IrSF (space group P3m1)
functional: ML-r²SCAN+rVV10 and r²SCAN
maximum thickness-shear electromechanical coupling coefficient k²: 1.6 %

Ag2CdGeSe2S2 (space group Fmm2)
functional: ML-r2SCAN
maximum thickness-shear electromechanical coupling coefficient k²: 3.4 %

Fr3Y6Cu3Ge2Rh2S14 (space group Cm, #8)
functional: ML-r2SCAN
maximum thickness-shear electromechanical coupling coefficient k²: 1.5 %

Mg4P6N12Se (space group I-43m, #217)
functional: ML-r2SCAN
maximum thickness-shear electromechanical coupling coefficient k²: 1.3 %

Ag2MgGeTe4 (space group Pc, #7)
functional: ML-r²SCAN+rVV10 and r²SCAN
maximum thickness-shear electromechanical coupling coefficient k²: 0.7 %

Al2CS (space group Pna21)
functional: ML-r2SCAN
maximum thickness-shear electromechanical coupling coefficient k²: 0.9 %

K5Gd4Si4O16F (space group I-4, #82)
functional: ML-r2SCAN
maximum thickness-shear electromechanical coupling coefficient k²: 0.3 %

GaGeYS (space group P3m1, #156)
functional: ML-r²SCAN+rVV10 and r²SCAN
maximum thickness-shear electromechanical coupling coefficient k²: 2.0 %